PtRh₃Ca₂As₄ (space group P4̄m2); ML-r2SCAN; ΔHf: -0.82 eV per atom
V₂Mg₄TeO₁₂ (space group R3̄); ML-r2SCAN; optical dielectric constant: 3.98